Machine-learning estimates, not calculations

compound & symmetry & case & theory & result \\
\hline
cubic In2O3 & - & In-site C next to O-site Te (C_In–Te_O) & ML-predicted HSE06 & binding energy (positive if they attract) (Fermi level at the host's own trapped hole's level) 0.64 eV \\
alpha-quartz GeO2 & P3121 & Y on Ge's site next to Zn on Ge's site & ML-HSE06 & binding energy (positive if they attract) (Y_Ge(-1) + Zn_Ge(0) → Y_Ge–Zn_Ge(-1)) 1.24 eV \\
monoclinic HfO2 & - & Hf-site As next to Hf-site Sn (As_Hf–Sn_Hf) & surrogate HSE06 & binding energy (positive if they attract) (As_Hf(-1) + Sn_Hf(-2) → As_Hf–Sn_Hf(-3)) 0 eV \\
theta-Al2O3 & - & Al-site Mg next to Al-site Mg (Mg_Al–Mg_Al) & ML-HSE06 & binding energy (positive if they attract) (Mg_Al(-1) + Mg_Al(0) → Mg_Al–Mg_Al(-1)) 0.25 eV \\
rhombohedral perovskite LaAlO3 & - & Al-site Si next to interstitial Co (Si_Al–Co_i) & ML-predicted HSE06 & binding energy (positive if they attract) (Si_Al(+1) + Co_i(0) → Si_Al–Co_i(+1)) 0.17 eV \\
ordered Hf0.5Zr0.5O2 & Pc & Zr-site Fe next to Hf-site Si (Fe_Zr–Si_Hf), atomically ordered alloy & estimated HSE06 & binding energy (positive if they attract) (Fe_Zr(0) + Si_Hf(+1) → Fe_Zr–Si_Hf(+1)) 0.36 eV \\
baddeleyite (ZrO2) & - & Zr-site Li next to Zr-site Nb (Li_Zr–Nb_Zr) & ML-predicted HSE06 & binding energy (positive if they attract) (Li_Zr(+1) + Nb_Zr(+1) → Li_Zr–Nb_Zr(+2)) 0.06 eV \\
sphalerite-type CdTe & - & Cd-site Ag next to Cd-site Al (Ag_Cd–Al_Cd) & ML-predicted HSE06 & binding energy (positive if they attract) (Ag_Cd(-1) + Al_Cd(+1) → Ag_Cd–Al_Cd(0)) 0.34 eV \\